# Learned estimates of DFT results for known or invented materials (not simulated directly)

crystal  symmetry  case  functional  remark  result
gamma-lithium metaborate  -  europium incorporated on the lithium sublattice (EuLi), at the allowed chemical potentials that minimize its formation energy  ML-r2SCAN with HSE06 band edges  further charges may be stable  formation energy at the VBM for charge state +2 -3.5 eV
MgC2O4·2H2O  Fddd  -  ML-r2SCAN+rVV10  -  centroid of the phonon DOS 929 cm-1